Crystal; Space group; System; Functional; Remark; Result
melt-quenched amorphous Ta₂O₅–BaO (41.8 mol% Ta₂O₅, 58.2 mol% BaO); -; -; ML-r2SCAN with HSE06's shift; "a learned potential made the glass; this method failed a lab check"; estimated Tauc band gap 5.2 eV
Ba₂Li₂MoWF₁₄; Cm; -; ML-hybrid DFT (HSE06); -; electronic contribution to the dielectric constant 2.3
amorphous Zr46Lu43Hf11 oxide; -; -; ML-r2SCAN+rVV10; a learned potential made the glass; Young's modulus 132 GPa
WB₂; I4₁/amd; migration of the B vacancy, path: the easiest; ML-r2SCAN on a learned potential's paths; -; diffusion energy barrier 1.1 eV
BaSbO2Cl; Cmcm; O migration by the interstitial mechanism, charge: -2, path: the easiest; ML-r2SCAN on a learned potential's paths; -; diffusion energy barrier 0.6 eV
S₃GaSi; Cmmm; (201) surface plane; ML-DFT (r2SCAN); -; surface formation energy 0.1 J/m2
amorphous Al48Mo33Ti19 oxide; -; -; ML-r2SCAN+rVV10; a learned potential made the glass; mass density ρm 4.2 g/cc
CaAgBiSe₃; P2₁/m; -; ML-r2SCAN+rVV10; -; hole effective mass mp* 1.0 m_e
Cu2MgHfO4; Fmm2; -; ML-DFT (r2SCAN); -; CBM effective mass 0.6 m_e
melt-quenched amorphous Ge₄₂Te₁₁S₄₇ (at.%); -; -; ML-r2SCAN+D3; a learned potential made the glass; formation energy E_f -0.2 eV per atom
melt-quenched amorphous Te₈₀N₂₀ (mass density 2.689 g cm⁻³); -; -; ML-r2SCAN+rVV10; a learned potential made the glass; Young's modulus 39 GPa
Ca₄Al₆O₁₂(SO₄); I4̄; -; ML-DFT (r2SCAN); -; hole effective mass mp* 15 m_e
Sc₃Mo/a-Al₂O₃ gate stack, with 4.5 O/nm² at the interface; -; -; ML-DFT (r2SCAN); a learned potential made the glass; W_sep (unrelaxed) 3.3 J/m2
CaY2Se4; Fd-3m; (311) surface, from the bulk band edges; ML-hybrid DFT (HSE06); -; ionization potential (IP) 6.1 eV
melt-quenched amorphous Si₀.₆₄Zr₀.₃₆O₀.₇₈N₀.₈₁; -; -; ML-r2SCAN with HSE06's shift; "a learned potential made the glass; this method failed a lab check"; estimated Tauc band gap 3.7 eV
RbTmCoTe₃; Cmcm; -; ML-r2SCAN+rVV10; without LO-TO splitting; highest phonon wavenumber at q = 0 (without LO–TO splitting) 203 1/cm
K₀.₅Ag₀.₅SbO₃/KTa₀.₂₅Nb₀.₇₅O₃, strained to CaZrO₃ (001); -; -; an ML model of a dielectric-dependent hybrid + SOC; this method failed a lab check; hole barrier from K₀.₅Ag₀.₅SbO₃ into KTa₀.₂₅Nb₀.₇₅O₃ 0.4 eV
Zr6RhAu2; Fmmm; (100) surface; ML-DFT (r2SCAN); -; surface formation energy 1.8 J/m2
Mo with Na in solid solution (600 K); -; -; ML-DFT (r2SCAN); -; GB segregation free energy -1.2 eV
CaBiO(CO₃)F; Ima2; -; ML-DFT (r2SCAN); -; hole effective mass mp* 1.7 m_e
In₂CuSiRu₃; P3; Ru–Cu exchange defect, charge: 0; ML-DFT (r2SCAN); -; formation energy of a close antisite pair 0.3 eV
crystalline TaVN₂/a-ZrO₂ gate stack, with 4.5 O/nm² at the interface; -; -; ML-DFT (r2SCAN); a learned potential made the glass; W_sep (unrelaxed) 4.3 J/m2
CoGa(111) [Pm3̄m]/BaO(100) [Fm3̄m], coincidence cell 2; -; -; ML-r2SCAN+rVV10 with HSE06 band edges; this method failed a lab check; electron injection barrier 0.8 eV
H₂HfO₃; C2/c; -; ML-hybrid DFT (HSE06); -; electronic contribution to the dielectric constant 3.4